Machine-learning estimates, not calculations

wurtzite AlN, As on N's site next to Zn on Al's site by surrogate HSE06 => binding energy (Fermi level at the conduction band's bottom) 0.24 eV
zinc-blende InP, single Fe interstitial with Sn on the In sublattice as its nearest neighbour by estimated HSE06 (remark: shallow levels aren't counted) => energy of the +2/+1 transition below the conduction band bottom 0.77 eV
hexagonal BN, N on B's site next to Y on B's site by ML-HSE06 => fixed-charge binding energy (q = 0) 1.26 eV
ZB GaAs, Sr_Ga substitutional defect next to an interstitial Co atom by ML-estimated HSE06 => fixed-charge binding energy (q = 0) 0.5 eV
polar orthorhombic HfO2, single W atom replacing Hf next to C at a site normally held by O by ML-HSE06 => neutral-state association energy 3.14 eV
Si, vacancy-assisted B on Si sites (with V_Si) in charge state +1, diamond-cubic by estimated r2SCAN => migration barrier 2.2 eV
monoclinic ZrO2, Al substituting for Zr paired with Be in place of one Zr atom by ML-predicted HSE06 (remark: shallow levels aren't counted) => transition level above valence band (0/-1) 1.28 eV
Ge-I, interstitial H atom neighboring an interstitial vanadium atom by ML-HSE06 (remark: shallow levels aren't counted) => (0/+) defect level below the bottom of the conduction band 0.32 eV
4H-SiC (P63mc), vacancy on the Si sublattice next to substitutional As on the C site by estimated HSE06 => energy lowering upon pairing, As_C(+1) + v_Si(-1) → As_C–v_Si(0) 3 eV
InGaZnO4 (P2/m), Mn atom occupying a Zn site beside Hf on the In site, an ordered alloy by ML-estimated HSE06 => equilibrium binding energy at the conduction band's bottom 0.07 eV
α-quartz SiO2 (P3221), 1NN complex of an interstitial Li atom with the Li_i defect by ML-predicted HSE06 => pair binding energy (Li_i(-1) + Li_i(+1) → Li_i–Li_i(0)) 2.42 eV
anatase TiO2, complex of N on the O site and a W_Ti substitution by ML-HSE06 (remark: shallow levels aren't counted) => energy of the +7/+1 transition below the conduction band bottom 1.79 eV